Surrogate-model predictions

Within estimated hybrid DFT (HSE06), Cu_{i}–Li_{i} in C [No. 227] is found to have a binding energy (> 0 is attractive) for neutral defects of 3.08 eV. Ge_{Si}–Li_{Si} in quartz (SiO2) [No. 154] was studied in surrogate hybrid DFT (HSE06), where its binding energy (> 0 is attractive) for Ge_{Si}^0 + Li_{Si}^0 -> (Ge_{Si}-Li_{Si})^0 equals 0.57 eV. Within ML-hybrid DFT (HSE06), S_{As}–Sb_{In} in CuAu-I ordered In0.5Ga0.5As (atomically ordered alloy) is found to have a binding energy (> 0 is attractive) for Fermi energy at the valence band edge of -0.98 eV. Pd_{Si}–Pt_{Si} in Si was studied in ML-estimated hybrid DFT (HSE06), where its binding energy (> 0 is attractive) for Fermi energy at mid-gap equals 1.22 eV. Within surrogate hybrid DFT (HSE06), Sr_{Hf}–Fe_{i} in monoclinic HfO2 is found to have a binding energy (> 0 is attractive) for Sr_{Hf}^-2 + Fe_{i}^+2 -> (Sr_{Hf}-Fe_{i})^0 of 1.42 eV. N_{Si}–H_{i} in 4H-SiC was studied in ML-estimated hybrid DFT (HSE06), where its binding energy (> 0 is attractive) for Fermi energy at mid-gap equals 1.97 eV. Within ML-estimated hybrid DFT (HSE06), C_{Zn}–V_{Zn} in ZnO is found to have a binding energy (> 0 is attractive) for neutral defects of 5.43 eV.